At 300 K, Rb₃TlBr₆ has an ML-estimated T_m of 576 kelvins.
In the case of TiSn4Al, the room-temperature ML-estimated melting point is 989 K.
It is known that Ni2Sn has an ML-estimated melting point of 1270 K.
RbCVO — ML-estimated temperature of fusion: 1424 K
The ML-estimated melting point of RbIn0.3Fe0.7O2 equals 1400 kelvins.
The ML-estimated melting point of NdInSb₂ is on the order of 1098 K.